Predictions of a model fitted to DFT (not first-principles results).

We ran ML-r2SCAN on Rb$_{2}$TaTe$_{3}$O$_{12}$ (R$\bar{3}$m) and found that its CIE L* is 35.7.
We ran ML-r2SCAN on Mn$_{3}$RuZn$_{3}$Ge$_{2}$ (P$\bar{6}$2m) and found that its imaginary dielectric function ε$_{2}$ (interband only) at 0.75 eV is 35.8.